A fitted model's guesses for known or invented materials (not first-principles results):

According to ML-r2SCAN+U+rVV10 shifted to the HSE06 gap, C2H10CoN2O10P2 (C2/c, no. 15) has a long-wavelength Δn of 0.059.
At the ML-DFT-r2SCAN level, CaTaF7 (P2_1/c, no. 14) shows a predicted lowest direct bandgap including spin-orbit interaction of 6.29 eV.
At the ML-DFT-r2SCAN level, Mg2ZnF6 (Cmmm) shows a m_h* along c of 4.6 m_e.
At the ML-r2SCAN+rVV10 level, Ga4H4CdN10 (Pbcn, no. 60) shows a ρ of 4.61 g cm⁻³.
At the ML-DFT-r2SCAN level, W3V3B4 (Amm2, no. 38) shows a light transmittance τ_v of a 10 nm layer of 19.8 %.
According to ML-DFT-r2SCAN, KRaPO4 (Pnma, no. 62) has an electron Fröhlich coupling constant of 3.37.
At the ML-DFT-HSE06 level, FeGeF7 (Pm, no. 6) shows an optical anisotropy Δn of 0.029.
At the ML-DFT-r2SCAN level, Al2P2O7F2 (C2) shows a ρ of 2.48 g cm⁻³.